Learned estimates of DFT results for known or invented materials (not calculations):

According to an ML model of a dielectric-dependent hybrid with spin–orbit coupling, the NaTaO₃–LaGa₀.₇₅Sc₀.₂₅O₃ heterointerface, strained to Y₀.₅Bi₀.₅Ga₀.₇₅Lu₀.₂₅O₃ (001) (remark: this method failed a lab check) has a conduction band offset of LaGa₀.₇₅Sc₀.₂₅O₃ with respect to NaTaO₃ of 2.32 eV.